Estimates from a network trained on simulations for real and hypothetical materials (not first-principles results):

crystal  space group  theory  ρ(300 K) [micro-ohm cm]
Ba10 Ca7 Ga7 Pt2 Rh7  I-4  ML-PBEsol+SOC  149
Hg1 Pt1 Zn1  Pmmm  ML-PBEsol+SOC  9.2
Sr8MgZn2  C2/m  ML-r2SCAN  80
Cr2 Ta1  Fd-3m  ML-r2SCAN  40.5
Ag9 Al6 Ir3 La14 Y1  Cm  ML-r2SCAN  206
Ti3Bi3C2S  R-3m  ML-r2SCAN  26.8
Ge3 Hf3 Ti2  P63/mcm  ML-PBEsol  43.6
Al1 Ni2 Pd3 Ti8 Zr4  Pmm2  ML-r2SCAN  104